Learned estimates of DFT results for real and hypothetical materials (not simulated directly)

ML-r2SCAN+rVV10 gives the SrNb4O6(001)/Cs2PtCl6(111) interface (remark: this method failed a lab check) an interface separation energy of 1.01 J m-2. ML-DFT-r2SCAN predicts that a-CoFeB (atomic ratio Co:Fe:B = 65:21:14) (remark: a learned potential made the glass) has an energy of formation of 0.04 eV per atom.